# Estimates from a network trained on simulations for known or invented materials

[ML-r2SCAN] ZrGa2 contact to In2AsP(110): specific interface energy γ_i = 0.68 J/m²
[ML-vdW-DF3-opt2] Sc4NCl5 in C2/m, no. 12: formation energy = -2.08 eV atom⁻¹
[ML-r2SCAN] Ir in Fm-3m, no. 225, isolated Bi impurity: heat of solution with respect to the pure elemental solute = 2.98 eV
[ML-r2SCAN] IrBi2O6 in R32, neutral O vacancy, O-rich: formation energy = 1.32 eV